Rough figures, taken from calculations and perturbed at random.

Within the approximate DFT-r2SCAN approximation, the trap level Et − Ev (+1/0) for Re replacing W (Re(W)) in 2H-WSe2 (remark: the donor level of Re_W is probably too deep) takes the value 0.71 eV.
We report the approximate DFT-r2SCAN trap level Et − Ev (0/-1) for the C-Mg pair (C(Al)–Mg(Al)) in α-Al2O3 (R-3c) as about 4.28 eV.
The approximate DFT-HSE06 value of the trap level Et − Ev (+5/+3) for the C-Y pair (C(O)–Y(Zr)) in HfZrO4 (Pc, an ordered alloy) (remark: C_O–Y_Zr(+5) has rearranged away from the named sites; C_O–Y_Zr(+5) may not be converged; the host may rearrange around C_O–Y_Zr(+3)) is 2.81 eV.
Using approximate DFT-r2SCAN, we find that the trap level Et − Ev (+4/+2) for an oxygen divacancy (Vac(O)–Vac(O)) in cassiterite (SnO2) (remark: v_O–v_O(+4) may not be converged) is about 0.39 eV.
The predicted trap level Et − Ev (-1/-2) for the Ge-vacancy pair (Ge(Y)–Vac(O)) in cubic Y2O3, using approximate DFT-r2SCAN, is about 4.0 eV.
With approximate DFT-HSE06, the trap level Et − Ev (0/-1) for a vacancy of Se next to a vacancy of Se in 2H-WSe2 (P63/mmc) is about 1.04 eV.
Property: trap level Et − Ev (-2/-3); system: the N-vacancy pair (N(O)–Vac(O)) in HfZrO4 (Pc, an ordered alloy) (remark: a level of N_O–v_O may be missing); approximate PBE0 value: 6.37 eV.
Next is the W-vacancy pair (W(Hf)–Vac(Hf)) in HfZrO4 (Pc, an ordered alloy) (remark: W_Hf–v_Hf(-5) may not be converged; some electrons of W_Hf–v_Hf(-7) may be the host's own; W_Hf–v_Hf(-7) may not be converged; W_Hf–v_Hf can rearrange into a lower defect; a level of W_Hf–v_Hf may be missing), where approximate PBE0 puts the trap level Et − Ev (-5/-7) at 5.6 eV.
Note on C on O's site next to Ca on Ga's site in beta-Ga2O3 (C2/m): trap level Et − Ev (0/-2) with approximate DFT-HSE06 is 3.5 eV.
Density functional theory with approximate DFT-HSE06 puts the trap level Et − Ev (+1/0) for an O vacancy defect (Vac(O)) in cubic CeO2 (remark: a lower state of v_O(0) may be missing; a lower state of v_O(+1) may be missing) at about 2.89 eV.
In approximate DFT-r2SCAN, the trap level Et − Ev (0/-1) associated with the Be-P pair (Be(Si)–P(C)) in 4H-SiC (P6_3mc) is 0.69 eV.
For the Sc-Y pair (Sc(Hf)–Y(Hf)) in monoclinic HfO2, we find the approximate DFT-HSE06 trap level Et − Ev (0/-2) to be about 1.1 eV.
We report the approximate DFT-HSE06 trap level Et − Ev (0/-2) for the Hf-Si pair (Hf(Al)–Si(Al)) in α-Al2O3 as 7.56 eV.
Checked the approximate DFT-HSE06 trap level Et − Ev (+2/+1) for N on O's site next to W on In's site in InGaZnO4 (P2/m, an ordered alloy) and got about 2.85 eV.
